ML estimates for materials that may not exist:

When monoclinic Li2CaGeSe4 (No. 8) is calculated with ML-r2SCAN meta-GGA, the predicted energy gap is 1.47 eV. When a substitutional bromine impurity at the oxygen site (Br_{O}) in β-AgAlO2 is calculated with ML-r²SCAN with HSE06 band edges (remark: further charges may be stable), the trap level Et − Ev (0/+1) is 2.35 eV. When orthorhombic Zn2AsCl (110) (No. 33) is calculated with ML-r2SCAN meta-GGA, the valence band maximum below the vacuum level is 5.65 eV. We ran ML-r²SCAN+U on a learned potential's paths on interstitial germanium (Ge_{i}) diffusion in monoclinic ZnSc2GeO6 (No. 11) (ion charge: 2, path: the easiest) and found that its Em is 0.99 eV. When amorphous Te0.58B0.3Zr0.12O1.85 is calculated with ML-r²SCAN+rVV10 (remark: a learned potential made the glass), the ΔE_form is -1.75 eV atom⁻¹. We ran ML-r2SCAN meta-GGA on monoclinic Li4Y2Mn4Nb3Rh3 (No. 8) and found that its ρ(300 K) is 103 μΩ-cm. When Cu3Au(111) on a Si-terminated CoSi(111) substrate is calculated with ML-r²SCAN+rVV10 (remark: this method failed a lab check), the W_sep is 2.91 J m-2. We ran ML-r²SCAN+rVV10 on Cd(0001) on BeO(11−20) (wurtzite structure) (remark: this method failed a lab check) and found that its W_sep is 0.39 J m-2. We ran ML-r2SCAN meta-GGA on NbAgAu (P4/nmm) and found that its bulk modulus B0 is 143 GPa. When trigonal CaInVF6 (No. 163) is calculated with ML-r²SCAN+U, the predicted energy gap is 1.56 eV. When tetragonal TaRu (001) (No. 129) is calculated with ML-RPBE, the adsorption energy of CO calculated with the RPBE functional is -1.33 eV. When the (C_Ta + Ta_C) defect complex in rhombohedral Ta2CBi2 (No. 166) (charge: 0) is calculated with ML-r2SCAN meta-GGA, the antisite pair formation energy (nearby sites) is 7.34 eV.